Estimates for ideal, clean interfaces

[estimated r²SCAN+rVV10] Pd(001)/C49-type TiSi2(001) interface (remark: this method has passed no lab check, and failed one on pairs that react): interfacial work of separation = 4.7 J/m^2
[estimated r²SCAN+rVV10] face-centered cubic Pt(110)/orthorhombic Sb2Se3(100) interface (remark: this method failed a lab check: work of separation): interfacial work of separation = 2.22 J/m^2